Q: What does ML-r2SCAN with HSE06 band edges give for H on V's site in Na4VO4(OH) (Pnma) (in the growth that favours it most) (remark: further charges may be stable)?
A: The formation energy with the Fermi level at midgap is 2.78 eV.

Task: estimate the ML-r2SCAN with HSE06 band edges result for O on the Sr site in tristrontium aluminate (Sr₃Al₂O₆) (No. 12) (in the growth that favours it most) (remark: further charges may be stable).
Answer: formation energy with the Fermi level at midgap 2.73 eV

Q: What does ML-r2SCAN with HSE06 band edges give for Si replacing P in zinc diphosphide (ZnP₂) (No. 14) (in the growth that favours it most) (remark: further charges may be stable)?
A: The formation energy with the Fermi level at midgap is 1.31 eV.

Q: What does ML-r2SCAN with HSE06 band edges give for N on O's site in In2TiO5 (Pnma) (in the growth that favours it most) (remark: further charges may be stable)?
A: The formation energy with the Fermi level at midgap is 2.61 eV.

Task: estimate the ML-r2SCAN with HSE06 band edges result for a Ta vacancy in Cu₃TaSe₂S₂ (No. 31) (in the growth that favours it most) (remark: further charges may be stable).
Answer: formation energy with the Fermi level at midgap 1.89 eV

Task: estimate the ML model of the study of a defect (r2SCAN+rVV10, against HSE06's band edges) result for a Mg interstitial in tin dibromide (SnBr₂) (No. 62) (remark: further charges may be stable).
Answer: E_form (mid-gap Fermi level, growth conditions favoring the defect) 1.34 eV

Q: What does ML-r2SCAN+rVV10 with HSE06 band edges give for Se on the Mg site in Mg₄Se₃S (No. 31) (in the growth that favours it most) (remark: further charges may be stable)?
A: The formation energy with the Fermi level at midgap is 1.87 eV.

Q: What does ML-r2SCAN with HSE06 band edges give for an In vacancy in Ag₂InAlO₄ (No. 60) (in the growth that favours it most) (remark: further charges may be stable)?
A: The formation energy with the Fermi level at midgap is 4.55 eV.

Q: What does ML-r2SCAN with HSE06 band edges give for a H interstitial in AgZn₂GaSe₄ (No. 121) (in the growth that favours it most) (remark: further charges may be stable)?
A: The formation energy with the Fermi level at midgap is 1.63 eV.

Task: estimate the ML-r2SCAN+rVV10 with HSE06 band edges result for La on the Cs site in CsLaTe₂ (No. 42) (in the growth that favours it most) (remark: further charges may be stable).
Answer: formation energy with the Fermi level at midgap -0.23 eV

Task: estimate the ML-r2SCAN+rVV10 with HSE06 band edges result for Ge on As's site in Cs2AsTe3 (P21/c) (in the growth that favours it most) (remark: further charges may be stable).
Answer: formation energy with the Fermi level at midgap 0.44 eV

Task: estimate the ML model of the study of a defect (r2SCAN, against HSE06's band edges) result for a C interstitial in Ti₃NbO₇N (No. 2) (remark: further charges may be stable).
Answer: E_form (mid-gap Fermi level, growth conditions favoring the defect) 0.77 eV

Q: What does ML-r2SCAN+rVV10 with HSE06 band edges give for Se on the Re site in Re₃HSe₄ (No. 63) (in the growth that favours it most) (remark: further charges may be stable)?
A: The formation energy with the Fermi level at midgap is 2.75 eV.

Task: estimate the ML model of the study of a defect (r2SCAN, against HSE06's band edges, with one trapped carrier's self-interaction removed) result for a H interstitial in Zr₃TiO₈ (No. 121) (remark: further charges may be stable).
Answer: E_form (mid-gap Fermi level, growth conditions favoring the defect) 0.70 eV

Q: What does an ML model of the study of a defect (r2SCAN, against HSE06's band edges) give for N replacing O in La₄Bi₂O₉ (No. 1) (remark: further charges may be stable)?
A: The E_form (mid-gap Fermi level, growth conditions favoring the defect) is 3.08 eV.

Task: estimate the ML-r2SCAN+rVV10 with HSE06 band edges result for H replacing O in Ca₃GeO₄(O₂) (No. 36) (in the growth that favours it most) (remark: further charges may be stable).
Answer: formation energy with the Fermi level at midgap 1.17 eV

Task: estimate the ML-r2SCAN with HSE06 band edges result for Cu on Ni's site in Co2NiO4 (Imma) (in the growth that favours it most) (remark: further charges may be stable).
Answer: formation energy with the Fermi level at midgap 0.53 eV

Q: What does an ML model of the study of a defect (r2SCAN+rVV10, against HSE06's band edges) give for interstitial As in HgBe2S3 (Imm2) (remark: further charges may be stable)?
A: The E_form (mid-gap Fermi level, growth conditions favoring the defect) is 3.57 eV.

Task: estimate the ML-r2SCAN with HSE06 band edges result for Ru replacing P in γ-manganese tetraphosphide (in the growth that favours it most) (remark: further charges may be stable).
Answer: formation energy with the Fermi level at midgap 2.81 eV

Q: What does ML-r2SCAN+rVV10 with HSE06 band edges give for interstitial Te in EuCaTe₂ (No. 129) (in the growth that favours it most) (remark: further charges may be stable)?
A: The formation energy with the Fermi level at midgap is 2.08 eV.

Task: estimate the ML-r2SCAN with HSE06 band edges result for Cl on S's site in RbBS3 (P21/c) (in the growth that favours it most) (remark: further charges may be stable).
Answer: formation energy with the Fermi level at midgap 1.53 eV

Task: estimate the ML-r2SCAN+rVV10 with HSE06 band edges result for Fe on Zn's site in Sr2ZnBiP (P21/m) (in the growth that favours it most) (remark: further charges may be stable).
Answer: formation energy with the Fermi level at midgap 1.00 eV

Q: What does an ML model of the study of a defect (r2SCAN, against HSE06's band edges) give for Na replacing Be in beryllium monosulfide (BeS) (No. 216) (remark: further charges may be stable)?
A: The E_form (mid-gap Fermi level, growth conditions favoring the defect) is 1.69 eV.

Task: estimate the ML-r2SCAN+rVV10 with HSE06 band edges result for a Ga vacancy in SrGa₂P₂ (No. 194) (in the growth that favours it most) (remark: further charges may be stable).
Answer: formation energy with the Fermi level at midgap 1.30 eV